Crystal & Space group & Functional & Result \\
\hline
monoclinic Ag$_{4}$OI$_{4}$ & C2/m & ML-r2SCAN+rVV10 & atomic volume 28.4 Å3/atom \\
Fm-3m Cu(111) on Fm-3m SrF2(111) & - & ML-r2SCAN+rVV10 & d$_{min}$ (film–substrate) 2.23 Å \\